Calculated results with some random noise added

When the -3 state of Fe on Al moving with a neighbouring V_Al in Al2O3 (C2/m) (θ-phase, unpaired electrons: 5) is calculated with approximate HSE06, the kinetic barrier to long-range diffusion (along [0 1 0]) is 2.24 eV. We ran approximate HSE06 hybrid DFT on silicon-site boron next to silicon-site vanadium in 4H-CSi and found that its association energy for B_Si (q = -1) + vanadium_Si (q = +1) → (B_Si-vanadium_Si) (q = 0) (positive means attraction) is 0.37 eV. We ran approximate HSE06 on B on Si's site next to N on O's site in zircon-type HfSiO4 (remark: B_Si–N_O(+1) has rearranged away from the named sites) and found that its complex binding energy, B_Si(0) + N_O(+1) → B_Si–N_O(+1) is 3.11 eV. We ran approximate HSE06 on substitutional La on the Zr sublattice next to N in place of one O atom in zircon (ZrSiO4) and found that its binding energy evaluated at mid-gap is -0.59 eV. When Bi in place of one Si atom paired with P at a Si site in silicon is calculated with approximate HSE06, the pair binding energy for a Fermi level at the valence band's top is -0.58 eV. We ran approximate r2SCAN on Br migration by the interstitial mechanism in WSe2 (P63/mmc) (bulk 2H, charge -1) (remark: r2SCAN's barrier changed by -0.36 eV from the smaller supercell to the larger, so it may not be converged in the cell's size) and found that its migration enthalpy (within the (0 0 1) plane) is 1.7 eV. We ran approximate r2SCAN on Ga on interstitial sites [+3] in wurtzite BeO and found that its migration enthalpy (within the (0 0 1) plane) is 1.66 eV. When fluorine substituting for oxygen paired with an extra, interstitial oxygen atom in β-Ga2O3 is calculated with approximate HSE06 (remark: the host may rearrange around F_O–O_i(+1)), the reaction energy gain for F_O(+1) + O_i(0) → F_O–O_i(+1) is 0.28 eV. When a vacancy on the As site next to a V_B vacancy in cubic BAs (F-43m) is calculated with approximate HSE06 (remark: v_As–v_B can rearrange into a lower defect; v_As(+1) can rearrange into a lower defect), the binding energy evaluated at the valence band's top is 1.87 eV. When F on O's site next to Ta on Sn's site in rutile SnO2 is calculated with approximate HSE06, the binding energy with pair and constituents neutral is -0.07 eV. We ran approximate HSE06 on a nearest-neighbor pair of a vacant Zr site and Si on the Hf site in HfZrO4 (Pc) (an ordered alloy) (remark: the host may rearrange around Si_Hf–v_Zr(-1); Si_Hf–v_Zr(-4) may not be converged; Si_Hf–v_Zr can rearrange into a lower defect) and found that its thermodynamic -1/-4 level above the valence band is 1.88 eV. When Cl at a site normally held by S with substitutional Ti on the Mo site as its nearest neighbour in bulk 2H-MoS2 is calculated with approximate HSE06, the binding energy of the neutral pair is 1.98 eV. We ran approximate HSE06 on C on Si's site next to a vacancy of Si in zinc-blende SiGe (an ordered alloy) (remark: C_Si–v_Si(0) can rearrange into a lower defect; C_Si–v_Si can rearrange into a lower defect; C_Si(0) can rearrange into a lower defect) and found that its neutral binding energy is 0.72 eV. We ran approximate HSE06 on Mg on Si's site next to S on O's site in α-quartz SiO2 (remark: Mg_Si–S_O(+3) has rearranged away from the named sites; Mg_Si–S_O(+3) may not be converged; the host may rearrange around Mg_Si–S_O(+3)) and found that its thermodynamic +3/+2 level above the valence band is 0.46 eV. When a vacancy left by a missing P atom with one Cd atom in place of a host Ga atom as its nearest neighbour in zinc-blende GaP is calculated with approximate HSE06 (remark: v_P can rearrange into a lower defect), the binding energy (positive if they attract) (Fermi level at the valence band's top) is 1.93 eV. When the Ti_Hf-Zr_Hf pair in m-HfO2 is calculated with approximate HSE06, the complex binding energy for total charge -1 is -0.47 eV.